# Estimates from a network trained on simulations (not first-principles results)

a-Si:H (60 at.% H, 1.691 g/cm3) by ML-r²SCAN+rVV10 (remark: a learned potential made the glass) → formation energy 0.1 eV atom⁻¹
MgS0.75Te0.25/Hg0.0625Cd0.75Mg0.1875Se on Zn0.575Cd0.425Se(001) by ML-HSE06+SOC (remark: this method failed a lab check) → barrier height for holes going from MgS0.75Te0.25 to Hg0.0625Cd0.75Mg0.1875Se -0.2 eV
Ni3Cu4Mg8O15 (F-43m, #216), (100) surface plane, from the bulk band edges by ML-hybrid DFT (HSE06) → VBM depth below vacuum 5.5 eV
tetragonal AlGaAs2 (001) [zincblende (100)] covered by rhombohedral PdCoO2 (01-12) by ML-r²SCAN+rVV10 with HSE06 band edges (remark: this method failed a lab check) → n-type Schottky barrier 1.3 eV
Ga2Nd2B6O15 (C2/m, #12), 300 K by ML-DFT (r2SCAN) → lattice contribution to thermal conductivity in the isotopically pure limit 4 W/m-K
amorphous La0.6Ca0.4O1.3/4H-SiC by ML-r²SCAN with hybrid band edges (remark: a learned potential made the glass; this method failed a lab check) → barrier height for electrons going from 4H-SiC to La0.6Ca0.4O1.3 -0.3 eV
amorphous titanium aluminum lanthanum bismuth oxide (Ti0.59Al0.24La0.09Bi0.08O1.795) by ML-r²SCAN+rVV10 (remark: a learned potential made the glass) → formation energy -3.2 eV atom⁻¹
Ga4SrO7 (C2/c, #15), vacant gallium site (Va_Ga), in the growth limit that most favours this defect by ML-r²SCAN with HSE06 band edges (remark: further charges may be stable) → defect formation energy at mid-gap 4.8 eV